Machine-learning estimates, not calculations

surrogate r2SCAN gives Ni substituting Si and migrating via a Si vacancy in charge state 0 in silicon a migration energy of 1.21 eV.
estimated HSE06 gives Ge on the Mo sublattice in the first coordination shell of Y at a site normally held by Mo in 2H-MoS2 in P63/mmc (remark: shallow levels aren't counted) a transition level above valence band (-1/-2) of 0.58 eV.
ML-r2SCAN predicts that Ni in interstitial configuration with charge +2 in tetragonal SrTiO3 has a rate-limiting migration barrier of 1.81 eV.
ML-estimated r2SCAN predicts that N_int [+1] in quartz-type GeO2 has an activation energy for migration of 1.34 eV.
ML-HSE06 predicts that the Zn_Ga-Mn_i complex in wurtzite GaN in P63mc has a binding energy associated with Zn_Ga(-1) + Mn_i(+1) → Zn_Ga–Mn_i(0) of 1.02 eV.
surrogate HSE06 gives one Ni atom in an interstitial position as a nearest neighbour of Zr at a site normally held by W in bulk 2H-WSe2 an energy lowering upon pairing, Zr_W(-1) + Ni_i(+1) → Zr_W–Ni_i(0) of 0.83 eV.
ML-estimated HSE06 predicts that Ga substituting for N and P on the Al sublattice on neighbouring sites in wurtzite AlN in P63mc has an association energy for Ga_N(-2) + P_Al(0) → Ga_N–P_Al(-2) of 2.41 eV.
ML-predicted HSE06 gives a single Fe atom replacing Ga and substitutional Ba on the In site side by side in crystalline InGaZnO4, with Ga and Zn ordered in rows (remark: shallow levels aren't counted) a ε(0/-1) referenced to the valence band edge of 0.98 eV.
estimated HSE06 predicts that substitutional Ge on the Si sublattice paired with Sn substituting for Si in β-Si3N4 in P63/m has an association energy for Ge_Si(0) + Sn_Si(-2) → Ge_Si–Sn_Si(-2) of 0.07 eV.
ML-estimated HSE06 predicts that interstitial selenium diffusion in HfZrO4 in Pc (ordered ferroelectric, charge -2) has a migration enthalpy of 1.14 eV.
estimated r2SCAN predicts that Cd(Hf) diffusing via V(Hf) carrying total charge -6 in HfO2 in P21/c (monoclinic) has a long-range migration barrier of 2.36 eV.
ML-predicted HSE06 predicts that interstitial N as a nearest neighbour of Zr on the Si sublattice in alpha-quartz SiO2 has a binding energy associated with Zr_Si(0) + N_i(+1) → Zr_Si–N_i(+1) of 0.49 eV.
ML-estimated HSE06 gives C on S's site next to interstitial Cu in bulk 2H-WS2 (remark: shallow levels aren't counted) a 0/-1 thermodynamic level (from VBM) of 0.46 eV.
ML-estimated HSE06 predicts that the nearest-neighbour pair of one Mg atom in place of a host La atom and a single F interstitial in rhombohedral LaAlO3 (remark: shallow levels aren't counted) has a +1/0 charge-state transition energy above the VBM of 0.45 eV.
ML-predicted HSE06 gives a vacant O site next to a Mn_i interstitial in bixbyite In2O3 a binding energy (positive if they attract) (v_O(+1) + Mn_i(0) + e⁻ → v_O–Mn_i(0)) of 0.89 eV.
ML-r2SCAN gives the 0 state of interstitially diffusing P in 3C-SiC a migration enthalpy of 1.47 eV.
surrogate HSE06 predicts that the nearest-neighbour configuration of the Be-on-Zn substitution and the B-on-Zn substitution in zinc-blende ZnS in F-43m has a binding energy (positive if they attract) (between neutral defects) of 0.13 eV.
ML-estimated HSE06 gives Si on the Be sublattice adjacent to Br on the O sublattice in wurtzite BeO (remark: shallow levels aren't counted) a position of the -2/-3 level above the VBM of 8.62 eV.
surrogate HSE06 predicts that the As-on-O substitution with a single Na interstitial as its nearest neighbour in rutile TiO2 in P42/mnm (remark: shallow levels aren't counted) has a location of ε(+6/+2) above the valence band edge of 1.77 eV.
ML-estimated HSE06 gives interstitial boron diffusion in YF3 in Pnma (orthorhombic, charge +1) a rate-limiting migration barrier of 1.15 eV.
ML-estimated HSE06 predicts that Sn substituting for Al as a nearest neighbour of interstitial Na in α-Al2O3 has a binding energy (positive if they attract) (Sn_Al(+1) + Na_i(+1) → Sn_Al–Na_i(+2)) of -0.35 eV.
ML-HSE06 predicts that Ga on the Y sublattice in the first coordination shell of Ta substituting for Y in cubic Y2O3 in Ia-3 has a binding energy for all-neutral constituents of 0.78 eV.
surrogate r2SCAN gives the +4 state of Pd_int in HfSiO4 in I41/amd (zircon-type) a long-range migration barrier of 1.08 eV.
ML-HSE06 gives a nearest-neighbor pair of an extra, interstitial Ni atom and an extra, interstitial H atom in cubic diamond (C) a stabilization energy of the pair in H_i(0) + Ni_i(0) → H_i–Ni_i(0) of 1.41 eV.
ML-predicted HSE06 gives substitutional Sc on the O site in the first coordination shell of the Sb_Sc substitutional defect in bixbyite Sc2O3 (remark: shallow levels aren't counted) a ε(+7/+5) − E_V of 1.59 eV.
estimated HSE06 gives Re on Cd's site next to Y on Cd's site in zinc-blende CdTe a binding energy (attraction positive) for Re_Cd(+1) + Y_Cd(+1) → Re_Cd–Y_Cd(+2) of -0.16 eV.
estimated HSE06 predicts that the Si_Zn-Ni_i pair in zinc-blende ZnSe has a binding energy (positive if they attract) (Fermi level at the valence band's top) of -1.32 eV.
ML-estimated HSE06 predicts that the Li-on-B substitution paired with the Mg-on-B substitution at nearest-neighbour distance in c-BN has a binding energy, neutral complex from neutral partners of 1.7 eV.
ML-predicted HSE06 predicts that the C_O-Sc_Ga pair in β-Ga2O3 in C2/m (remark: shallow levels aren't counted) has an energy of the +3/+2 transition above the valence band top of 2.23 eV.
surrogate HSE06 gives substitutional Hf on the Al sublattice next to W at an Al site in zinc-blende AlAs in F-43m a binding energy (positive if they attract) (Hf_Al(0) + W_Al(-1) → Hf_Al–W_Al(-1)) of 0.57 eV.
ML-HSE06 predicts that C replacing a Si atom paired with substitutional In on the Si sublattice in zinc-blende SiGe in F-43m (an ordered alloy) has an equilibrium binding energy at the conduction band's bottom of 0.22 eV.
ML-predicted HSE06 gives the B_Mg-Cu_Mg complex in rock-salt MgO a binding energy of the complex formed via B_Mg(0) + Cu_Mg(-1) → B_Mg–Cu_Mg(-1) of 0.83 eV.